Learned estimates of DFT results for materials that may not exist:

- SrSe (Fm-3m), Y substituting for Sr, at the chemical potential limit most favorable to the defect: ML-r²SCAN+rVV10 with HSE06 band edges (remark: further charges may be stable) formation energy ΔE_f with the Fermi level at the center of the bandgap -0.93 eV
- SiO₂ (P3₂21), B substituting for Si, at the chemical potential limit most favorable to the defect: ML-r²SCAN with HSE06 band edges (remark: further charges may be stable) formation energy ΔE_f with the Fermi level at the center of the bandgap 0.68 eV
- Ca₂MgO₃ (P-3m1), Pd substituting for Mg: an ML model of the study of a defect (r²SCAN, against HSE06's band edges, with one trapped carrier's self-interaction removed) (remark: further charges may be stable) E_f(defect) at E_F = (E_V + E_C)/2 for the most favorable chemical potentials 0.59 eV
- RbCu₃Al₄O₈ (R-3m), Ru substituting for Al, at the chemical potential limit most favorable to the defect: ML-r²SCAN with HSE06 band edges (remark: further charges may be stable) formation energy ΔE_f with the Fermi level at the center of the bandgap 1.59 eV
- YPTe₄ (I4₁/acd), Be substituting for Te, at the chemical potential limit most favorable to the defect: ML-r²SCAN with HSE06 band edges (remark: further charges may be stable) formation energy ΔE_f with the Fermi level at the center of the bandgap 2.40 eV
- Ca₂Bi₂O₅ (P-1), Al in an interstitial position: an ML model of the study of a defect (r²SCAN, against HSE06's band edges) (remark: further charges may be stable) E_f(defect) at E_F = (E_V + E_C)/2 for the most favorable chemical potentials 2.18 eV
- AgHg₂AlS₄ (I-42m), Li substituting for Hg, at the chemical potential limit most favorable to the defect: ML-r²SCAN with HSE06 band edges (remark: further charges may be stable) formation energy ΔE_f with the Fermi level at the center of the bandgap 0.28 eV
- Ca₄MgNi₂Sn₂GeO₁₂ (P3), Ni vacancy defect: an ML model of the study of a defect (r²SCAN, against HSE06's band edges) (remark: further charges may be stable) E_f(defect) at E_F = (E_V + E_C)/2 for the most favorable chemical potentials 0.57 eV
- ordered RaTe₀.₈S₀.₂ (Immm), interstitial S, at the chemical potential limit most favorable to the defect: ML-r²SCAN+rVV10 with HSE06 band edges (remark: further charges may be stable) formation energy ΔE_f with the Fermi level at the center of the bandgap 0.96 eV
- RbNiO₂ (I-42d), Cl substituting for O, at the chemical potential limit most favorable to the defect: ML-r²SCAN with HSE06 band edges (remark: further charges may be stable) formation energy ΔE_f with the Fermi level at the center of the bandgap 2.00 eV
- AgMg₂AlS₄ (I-42m), interstitial Ag: an ML model of the study of a defect (r²SCAN, against HSE06's band edges) (remark: further charges may be stable) E_f(defect) at E_F = (E_V + E_C)/2 for the most favorable chemical potentials 1.46 eV
- ordered CdTe₀.₇₅S₀.₂₅ (P-43m), Cd vacancy defect, at the chemical potential limit most favorable to the defect: ML-r²SCAN+rVV10 with HSE06 band edges (remark: further charges may be stable) formation energy ΔE_f with the Fermi level at the center of the bandgap 1.47 eV
- Mg₂ZnSe₂S (Cmc2₁), H substituting for S, at the chemical potential limit most favorable to the defect: ML-r²SCAN with HSE06 band edges (remark: further charges may be stable) formation energy ΔE_f with the Fermi level at the center of the bandgap 1.68 eV
- ordered Ba₀.₇₅Sr₀.₂₅O₃ (Pbcn), O vacancy defect, at the chemical potential limit most favorable to the defect: ML-r²SCAN with HSE06 band edges (remark: further charges may be stable) formation energy ΔE_f with the Fermi level at the center of the bandgap 0.24 eV
- RbKAuBi (Pbcm), Rb on K's site, in the growth that favours it most: ML-r²SCAN+rVV10 with HSE06 band edges (remark: further charges may be stable) formation energy ΔE_f with the Fermi level at the center of the bandgap -0.01 eV
- MgAl₂Se₄ spinel, interstitial Mg, at the chemical potential limit most favorable to the defect: ML-r²SCAN with HSE06 band edges (remark: further charges may be stable) formation energy ΔE_f with the Fermi level at the center of the bandgap 1.06 eV
- PrSiS₃ (P2₁/c), Cl substituting for S, at the chemical potential limit most favorable to the defect: ML-r²SCAN with HSE06 band edges (remark: further charges may be stable) formation energy ΔE_f with the Fermi level at the center of the bandgap 0.65 eV
- CaAgInTe₃ (P2₁/m), In vacancy defect, at the chemical potential limit most favorable to the defect: ML-r²SCAN+rVV10 with HSE06 band edges (remark: further charges may be stable) formation energy ΔE_f with the Fermi level at the center of the bandgap 0.88 eV
- Cs₂Te₅ (C2/m), H in an interstitial position: an ML model of the study of a defect (r²SCAN, against HSE06's band edges) (remark: further charges may be stable) E_f(defect) at E_F = (E_V + E_C)/2 for the most favorable chemical potentials 1.46 eV
- RhSbP (P21/c), Ge on P's site, in the growth that favours it most: ML-r²SCAN with HSE06 band edges (remark: further charges may be stable) formation energy ΔE_f with the Fermi level at the center of the bandgap 0.33 eV
- GaRhSe₃ (Pnma), N in an interstitial position: an ML model of the study of a defect (r²SCAN+rVV10, against HSE06's band edges) (remark: further charges may be stable) E_f(defect) at E_F = (E_V + E_C)/2 for the most favorable chemical potentials 3.61 eV
- AgVO₃·H₂O (Pnma), S substituting for O, at the chemical potential limit most favorable to the defect: ML-r²SCAN+rVV10 with HSE06 band edges (remark: further charges may be stable) formation energy ΔE_f with the Fermi level at the center of the bandgap 2.72 eV
- NiPSe₃ (C2/m), interstitial P, at the chemical potential limit most favorable to the defect: ML-r²SCAN+rVV10 with HSE06 band edges (remark: further charges may be stable) formation energy ΔE_f with the Fermi level at the center of the bandgap 2.48 eV
- BeZnGe2As4 (I-4), Al on Zn's site, in the growth that favours it most: ML-r²SCAN with HSE06 band edges (remark: further charges may be stable) formation energy ΔE_f with the Fermi level at the center of the bandgap 0.39 eV
- Sr₅Ga₆O₁₄ (P2₁/c), Bi substituting for O, at the chemical potential limit most favorable to the defect: ML-r²SCAN with HSE06 band edges (remark: further charges may be stable) formation energy ΔE_f with the Fermi level at the center of the bandgap 2.30 eV
- BiSb₃Te₆ (R-3m), Bi-on-Sb antisite defect, at the chemical potential limit most favorable to the defect: ML-r²SCAN+rVV10 with HSE06 band edges (remark: further charges may be stable) formation energy ΔE_f with the Fermi level at the center of the bandgap 0.01 eV
- In4Sn3O12 (P-1), interstitial Ni: an ML model of the study of a defect (r²SCAN, against HSE06's band edges) (remark: further charges may be stable) E_f(defect) at E_F = (E_V + E_C)/2 for the most favorable chemical potentials -0.96 eV
- HgGa2Se4 (I-4), interstitial Hg, in the growth that favours it most: ML-r²SCAN+rVV10 with HSE06 band edges (remark: further charges may be stable) formation energy ΔE_f with the Fermi level at the center of the bandgap 1.25 eV
- RbDyS₄ (P4/nbm), S vacancy defect, at the chemical potential limit most favorable to the defect: ML-r²SCAN+rVV10 with HSE06 band edges (remark: further charges may be stable) formation energy ΔE_f with the Fermi level at the center of the bandgap 1.05 eV
- Ag₂HgGeSe₄ (I-42m), Ag-on-Hg antisite defect, at the chemical potential limit most favorable to the defect: ML-r²SCAN+rVV10 with HSE06 band edges (remark: further charges may be stable) formation energy ΔE_f with the Fermi level at the center of the bandgap 0.28 eV
- RbPSe3 (P3121), interstitial Se, in the growth that favours it most: ML-r²SCAN+rVV10 with HSE06 band edges (remark: further charges may be stable) formation energy ΔE_f with the Fermi level at the center of the bandgap 0.78 eV
- BaSeO₃ (R3c), N substituting for O, at the chemical potential limit most favorable to the defect: ML-r²SCAN with HSE06 band edges (remark: further charges may be stable) formation energy ΔE_f with the Fermi level at the center of the bandgap 3.34 eV